At the ML-r²SCAN level, Cu1 S2 Y1 (space group P-42$_{1}$m) shows a B$_{0}$ of 77 GPa. At the ML-r²SCAN level, B4 Mo1 Ta1 W2 (space group Pmm2) shows a G of 213 GPa. At the ML-r2SCANh level, antifluorite Na$_{2}$O shows a total (electronic + ionic) dielectric constant of 6.2. At the ML-r2SCAN+rVV10 level, Rh3 Zn23 (space group P4mm) shows a plasma frequency of 4.9 eV. At the ML-r²SCAN level, Mg2MnFe2CoAs4 (space group P4/mmm) shows a plasma frequency of 2.6 eV. According to ML-r2SCAN+rVV10 with HSE06 band edges, a β-SiB$_{3}$(100)/hexagonal BaAgSb(11-20) heterostructure has a valence band lineup (SiB$_{3}$ measured from BaAgSb) of -1.3 eV. At the ML-r2SCAN and HSE06 level, SrLaGaO4 (space group I4mm) shows a total (electronic + ionic) dielectric constant of 26. According to ML-r2SCAN with HSE06's shift, amorphous Hf–Si–Al–Ga–O–N (13.8 at.% Hf, 13 at.% Si, 9.3 at.% Al, 4.5 at.% Ga, 29.7 at.% O and 29.7 at.% N) (remark: a learned potential made the glass; this method failed a lab check) has an estimated E$_{Tauc}$ of 3.9 eV. At the ML-r²SCAN level, Dy5P5Se2S3 (space group Pnma) (remark: 4f levels left out) shows an estimated electronic band gap of 0.4 eV. According to ML-r²SCAN, a stack with a mixed oxide of silver (75%) and indium (25%) between amorphous SiO$_{2}$ and amorphous HfO$_{2}$ (remark: a learned potential made the glass; this method failed a lab check; the HfO2 is largely crystalline) has a V$_{t}$ shift of -0.81 V. At the ML-r2SCAN+rVV10 with HSE06 band edges level, Pt(001)/lithium metasilicate-type Li$_{2}$SiO$_{3}$(100) shows a Schottky barrier height for electrons of 4.0 eV. According to ML-r2SCAN with HSE06 band edges, Au on Zn's site in ZnS (space group P63mc) (in the growth that favours it most) (remark: further charges may be stable) has a formation energy (E$_{F}$ = E$_{g}$/2) of 0.8 eV. According to ML-r²SCAN, amorphous Si59B22Al11Ti8 oxide (remark: a learned potential made the glass) has a static relative permittivity of 4.4. At the ML-r²SCAN level, crystalline V$_{3}$Ta in contact with a-Al$_{2}$O$_{3}$ (remark: a learned potential made the glass) shows an unrelaxed work of separation of 3.6 J m-2. According to ML-r²SCAN, As4 In4 Mg1 Se1 (space group I-4) has an ε$_{∞}$ (r2SCAN) of 10. At the ML-r2SCAN+rVV10 level, amorphous Ti–Hf–O–N (23.1 at.% Ti, 15.4 at.% Hf, 30.8 at.% O and 30.8 at.% N) (remark: a learned potential made the glass) shows a mass per unit volume of 6.7 g/cm³.